Surrogate-model predictions

Within surrogate HSE06, an Ag atom occupying a Si site next to substitutional As on the Si sublattice in zircon, ZrSiO4 (remark: shallow levels aren't counted) is found to have a CBM-referenced depth of ε(0/-1) of 4.52 eV.

Sr on the Zn site next to Ta in place of one Zn atom in wurtzite ZnO was studied in estimated HSE06 (remark: shallow levels aren't counted), where its distance of the +3/+2 level below the conduction band equals 0.76 eV.

One Ti atom in place of a host Ge atom next to substitutional Al on the Ge site in quartz-type GeO2 was studied in ML-HSE06 (remark: shallow levels aren't counted), where its ε(0/-1) measured down from the conduction band edge equals 3.77 eV.

The nearest-neighbour pair of Nb occupying one B site and Fe on the B sublattice in h-BN in P63/mmc was studied in ML-predicted HSE06 (remark: shallow levels aren't counted), where its depth of the -1/-2 level below the CBM equals 0.06 eV.

Within ML-HSE06, the As_O-Re_Hf complex in baddeleyite-type HfO2 (remark: shallow levels aren't counted) is found to have a transition level below conduction band (-2/-3) of 0.31 eV.

Within surrogate HSE06, one Sr atom in place of a host Be atom as a nearest neighbour of an extra F atom between lattice sites in wurtzite BeO (remark: shallow levels aren't counted) is found to have a transition level below conduction band (0/-1) of 7.09 eV.

The Nb_Al-Si_Al complex in α-Al2O3 was studied in ML-HSE06 (remark: shallow levels aren't counted), where its -1/-2 thermodynamic level below the CBM equals 0.79 eV.

A complex of phosphorus at an oxygen site and tantalum in place of one zirconium atom in monoclinic ZrO2 was studied in ML-estimated HSE06 (remark: shallow levels aren't counted), where its +3/0 thermodynamic level below the CBM equals 2.94 eV.

A defect pair of a Sn atom occupying a Si lattice site and a vanadium atom occupying a Ge lattice site in zinc-blende Si0.5Ge0.5 in F-43m (an ordered alloy) was studied in ML-HSE06 hybrid DFT (remark: shallow levels aren't counted), where its transition level (+1/-1) below Ec equals 0.55 eV.

Within ML-estimated HSE06, the V_Sc defect adjacent to the Se_O substitutional defect in C-type Sc2O3 (remark: shallow levels aren't counted) is found to have a depth of the -1/-3 level below the CBM of 2.69 eV.

Within estimated HSE06, a pair made of a monovacancy and vanadium in an interstitial position in Ge (germanium) (remark: shallow levels aren't counted) is found to have a (−1/−2) defect level below the bottom of the conduction band of 0.09 eV.

A nearest-neighbor pair of Mo at a Hf site and B at a Si site in HfSiO4 in I41/amd was studied in estimated HSE06 (remark: shallow levels aren't counted), where its -2/-3 level below the conduction band minimum equals 0.55 eV.

Within ML-estimated HSE06, the nearest-neighbour configuration of the Li_i defect and the Cu_i defect in silicon (remark: shallow levels aren't counted) is found to have a E_C − ε(+2/+1) of 0.54 eV.

Within ML-HSE06, substitutional Na on the C sublattice paired with Te substituting for C in 4H-SiC (remark: shallow levels aren't counted) is found to have a +2/+1 thermodynamic level below the CBM of 2.24 eV.

A single B atom replacing In immediately neighbouring the In monovacancy in zinc-blende InP was studied in ML-estimated HSE06 (remark: shallow levels aren't counted), where its distance of the -1/-2 level below the conduction band equals 0.65 eV.